Output of a DFT surrogate for possibly hypothetical materials (not simulated directly).

Rb2LiScSb2 in Ibam by ML-r2SCAN+rVV10 shifted to the HSE06 gap → RI at 589 nm 3.24
VCr3(P2O7)2 in P21/c by ML-r2SCAN+U shifted to the HSE06 gap → RI at 589 nm 1.75
Sc2AlInSi2O10 in P-62m by ML-r2SCAN shifted to the HSE06 gap → RI at 589 nm 1.82
B10H16 in P-421c by ML-r2SCAN+rVV10 shifted to the HSE06 gap → RI at 589 nm 1.73
C4Cl12Tm2S2Zn in C2/c by ML-r2SCAN+rVV10 shifted to the HSE06 gap → RI at 589 nm 1.90
Be2ZnPo3 in C2/c by ML-r2SCAN shifted to the HSE06 gap → RI at 589 nm 3.75
Ag2TlAsS4 in I-4 by ML-r2SCAN shifted to the HSE06 gap → RI at 589 nm 3.26
Al3O3(BO3) in Pm by ML-r2SCAN shifted to the HSE06 gap → RI at 589 nm 1.61